ML-r2SCAN+U predicts that NaMo3Se6(PSe4)2 (P21/m, no. 11) has a logarithmic derivative of the magnetic moment with respect to volume of 0.38.